Approximate values from a learned model for real and hypothetical materials:

Formula, Space group, Method, Remark, Result
Mg5In3, "Cmmm, No. 65", ML-r2SCAN meta-GGA, -, bulk modulus 44.8 GPa
amorphous Si75Fe15Ge10 oxide, -, ML-r²SCAN+rVV10, a learned potential made the glass, formation energy -2.75 eV/atom